# Estimates from a network trained on simulations for materials that may not exist (not first-principles results)

ML-DFT (PBEsol) run on Ca2In (102) surface in Pnma, orthorhombic finished: specific surface energy = 0.71 J/m^2
ML-r2SCAN meta-GGA run on Rh2InSe2S (30-1) surface in C2/m, monoclinic finished: specific surface energy = 0.63 J/m^2
ML-r2SCAN meta-GGA run on ZrPtGe (101) surface in Pnma, orthorhombic finished: specific surface energy = 1.92 J/m^2
ML-r²SCAN+rVV10 run on Zn3B4S9 (110) surface in C2/m, monoclinic finished: specific surface energy = 0.37 J/m^2
ML-r2SCAN meta-GGA run on Ba6SbP3 (301) surface in P21/m, monoclinic finished: specific surface energy = 0.49 J/m^2
ML-r2SCAN meta-GGA run on Ti2Mo5C4P3 (10-17) surface in R-3m, rhombohedral finished: specific surface energy = 1.92 J/m^2
ML-r2SCAN meta-GGA run on MoIr (201) surface in Pnma, orthorhombic finished: specific surface energy = 2.92 J/m^2
ML-r2SCAN meta-GGA run on Ba2Sr3Pd (011) surface in Immm, orthorhombic finished: specific surface energy = 0.36 J/m^2
ML-r2SCAN meta-GGA run on Fe3Si7 (110) surface in Im-3m, cubic finished: specific surface energy = 1.56 J/m^2
ML-r2SCAN meta-GGA run on YHfCu in Cmcm, (190) surface finished: specific surface energy = 1.48 J/m^2
ML-r2SCAN meta-GGA run on Ta3Nb2Ge4 (10-2) surface in P21/c, monoclinic finished: specific surface energy = 1.69 J/m^2
ML-r²SCAN+U run on Mg4VO5 in P63/mmc, (10-10) surface finished: specific surface energy = 1.79 J/m^2
ML-r2SCAN meta-GGA run on Ni5Ga3La2 in Cmcm, (023) surface finished: specific surface energy = 1.29 J/m^2
ML-r²SCAN+rVV10 run on La12Te6MoP8Pt6 (001) surface in P21/c, monoclinic finished: specific surface energy = 0.93 J/m^2
ML-r2SCAN meta-GGA run on Na3Ca3InP4 (10-10) surface in P63mc, hexagonal finished: specific surface energy = 0.60 J/m^2
ML-r2SCAN meta-GGA run on Y3Rh3Ga (061) surface in Cmcm, orthorhombic finished: specific surface energy = 1.34 J/m^2
ML-r2SCAN meta-GGA run on Li2PtIn8 (101) surface in P4/mmm, tetragonal finished: specific surface energy = 0.55 J/m^2
ML-r2SCAN meta-GGA run on Cu2MgGeSe4 (101) surface in I-4, tetragonal finished: specific surface energy = 0.46 J/m^2
ML-r2SCAN meta-GGA run on B3As2P in Cmc21, (010) surface finished: specific surface energy = 1.38 J/m^2
ML-r2SCAN meta-GGA run on Mn2Co2Ni2SnGe (110) surface in P-4m2, tetragonal finished: specific surface energy = 1.65 J/m^2
ML-r2SCAN meta-GGA run on Mn2AlGe (210) surface in Fm-3m, cubic finished: specific surface energy = 1.14 J/m^2
ML-r2SCAN meta-GGA run on K6PbN2Se (110) surface in Fm-3m, cubic finished: specific surface energy = 0.27 J/m^2
ML-r2SCAN meta-GGA run on Zr2TiO (24-1) surface in C2/c, monoclinic finished: specific surface energy = 1.90 J/m^2
ML-r2SCAN meta-GGA run on PdTi8Ge4Te8 in R-3m, (20-25) surface finished: specific surface energy = 0.45 J/m^2